## BiMgS$_{2}$Br (C2/m, #12)
ML-r2SCAN+D4 results
shear modulus: 22 GPa

## Ce6Mg23 (Fm-3m)
ML-DFT (r2SCAN) results
shear modulus: 25 GPa